Surrogate-model predictions for materials that may not exist (not first-principles results)

We ran ML-DFT-r2SCAN on Mg2IrCu (space group #123) and found that its absorptive part of the interband relative permittivity at 2 eV is 15.2. When SrNiN3 (space group #63) is calculated with ML-DFT-r2SCAN, the ρλ product along the least favorable axis is 165 ×10⁻¹⁶ Ω m². We ran ML-DFT-r2SCAN on CaZrSb (space group #129) and found that its elastic modulus (E) is 97 GPa. When YPO3 (space group #160) is calculated with ML-DFT-r2SCAN, the energy separation between the two highest valence bands is 0.461 eV. We ran ML-DFT-r2SCAN on Tl2GaCrO6 (space group #12) and found that its absorptive part of the interband relative permittivity at 1.25 eV is 1.65. We ran ML-DFT-r2SCAN on Ba3Ga2Bi4 (space group #15) and found that its r2SCAN-calculated gap in the absence of spin-orbit effects is 0.14 eV. We ran ML-r2SCAN+rVV10 on Sb2Te3 (0001) (R-3m) on a Cu2ZnSnS4 (100) (I-4) substrate and found that its interface dipole (ID) is -0.40 eV. When Th9Si3Ni7Rh3 (space group #42) is calculated with ML-DFT-r2SCAN, the absorptive part of the interband relative permittivity at 0.5 eV is 92.